| Compound | Symmetry | System | Functional | Remark | Formation energy in the -1 charge state with the Fermi level at the valence band maximum [eV] |
|---|---|---|---|---|---|
| Dy2O3 | P-3m1 | interstitial H, optimal growth conditions for forming the defect | ML-r2SCAN with HSE06 band edges | further charges may be stable | 5.30 |
| Sr3YRhO6 | R-3c | Cl on O's site, in the growth that favours it most | ML-r2SCAN with HSE06 band edges | further charges may be stable | 6.02 |
| Mg2ZnCdS4 | I-42m | Li replacing Cd, optimal growth conditions for forming the defect | ML-r2SCAN with HSE06 band edges | further charges may be stable | 2.03 |
| Gd2OS2 | P2_1/c | Ti replacing Gd, optimal growth conditions for forming the defect | ML-r2SCAN with HSE06 band edges | further charges may be stable | 3.91 |
| Cu2ZnSiTeS3 | Cm | Al replacing Zn, optimal growth conditions for forming the defect | ML-r2SCAN with HSE06 band edges | further charges may be stable | 3.38 |
| monoclinic BiScO3 | - | F replacing O, optimal growth conditions for forming the defect | ML-r2SCAN with HSE06 band edges | further charges may be stable | 4.73 |
| Y2CS | R3m | F replacing S, optimal growth conditions for forming the defect | ML-r2SCAN+rVV10 with HSE06 band edges | further charges may be stable | 2.38 |
| Zn2GeSnAs4 | I-4 | Ti on As's site, in the growth that favours it most | ML-r2SCAN with HSE06 band edges | further charges may be stable | 2.92 |